RbKNa2Se2 (space group P4mm) by ML-r2SCAN+rVV10 => vibrational free energy (298 K) -49 meV/atom